# Approximate values from a learned model for materials that may not exist (not simulated directly)

The (001) surface of Y₆Ge₂SiTe₃ [No. 12] was studied in ML-r²SCAN+rVV10, where its γ_surf equals 1.02 J/m².